Estimates, from a fitted model

# ML-estimated volume per atom [Å³]; ML-estimated thermal conductivity [W/(m K)]; ML-estimated enthalpy of formation ΔH_f [eV/at.]; ML-estimated volume modulus [GPa]; ML-estimated linear thermal expansion coefficient [10⁻⁶/K]
RbFeK₄Mn₂ClO₆: 19.0 1.66 -1.94 44 19.4
ZrH₁₂C₄Se₂F₄: 11.3 1.71 -0.79 11 26.9
LiCaCl₃(H₂O)₂ (#62): 14.3 1.18 -1.71 25 28.2
CsZn₂P₃O₁₀: 15.1 1.61 -2.41 36 14.9
SnGe₂H₉OCl: 14.2 1.38 -0.24 10 26.8
Bi₈SbLuCl₉: 31 0.51 -0.89 28 20.9
Ce₂Ti₄I₂O₁₁: 14.9 2.15 -3.14 80 11.1
AgAlSiSe₄: 24 0.71 -0.68 41 9.2
LiMnC₃N₃: 13.5 3.95 -0.10 32 16.9
NaC₄O₃N₂H₄Br₀.₉Cl₀.₁: 12.3 1.67 -0.65 13 27.9
C₁₀H₂N₄O₈Sr₃: 12.3 1.91 -1.05 36 18.3
CaV₂NiO₇: 12.4 2.87 -2.43 79 8.7
Ba0.8Ca0.2MoO4: 15.9 2.91 -2.66 58 11.9
Cs₂AgLaB₂O₆: 17.2 0.94 -2.48 53 16.3
NdTc₂ (#194): 19.2 11.8 -0.04 140 8.0
SrCaH₄O₄: 11.3 6.8 -2.03 33 14.1